Formula, Method, Remark, Separation work [J/m^2]
Sb(0001) on TiSi-ended Ti5Si3(0001) (Mn5Si3 structure), ML-r2SCAN+rVV10, this method failed a lab check, 1.4
Mo(110)/La-terminated La2SiO5(010) interface, ML-r2SCAN+rVV10, this method failed a lab check, 1.3
Sn(100)/MgB-terminated MgB2(10−14) interface, ML-r2SCAN+rVV10, this method failed a lab check, 1.4
Pd(001) on YOF(0001) (rhombohedral oxyfluoride structure), ML-r2SCAN+rVV10, this method failed a lab check, 0.6
CuZn(110)/Ni2B(112) interface, ML-r2SCAN+rVV10, this method failed a lab check, 3.5
Pd(001) on B-ended ScB2(11−21) (aluminium diboride structure), ML-r2SCAN+rVV10, this method failed a lab check, 4.5
Cu(001)/BeO(11−20) interface, ML-r2SCAN+rVV10, this method failed a lab check, 0.7
Pt3Sn(111) on C-ended Ti3AlC(111) (antiperovskite structure), ML-r2SCAN+rVV10, this method failed a lab check, 4.0
Sn(100)/MgCO3(10−14) interface, ML-r2SCAN+rVV10, this method failed a lab check, 0.3
NiAl(110) on In2O3(01−12) (corundum structure), ML-r2SCAN+rVV10, this method failed a lab check, 2.0
La(001)/Sr-terminated SrSnO3(010) interface, ML-r2SCAN+rVV10, this method failed a lab check, 1.7
Pd(111) on C-ended Ti3AlC(001) (antiperovskite structure), ML-r2SCAN+rVV10, this method failed a lab check, 4.4
Ni(001)/Mo2C(110) interface, ML-r2SCAN+rVV10, this method failed a lab check, 4.4
Sb(0001)/La2O3(0001) interface, ML-r2SCAN+rVV10, this method failed a lab check, 0.3
Au(001)/Zr-terminated Zr2SnC(0001) interface, ML-r2SCAN+rVV10, this method failed a lab check, 4.3
Sb(0001)/VC(110) interface, ML-r2SCAN+rVV10, this method failed a lab check, 1.7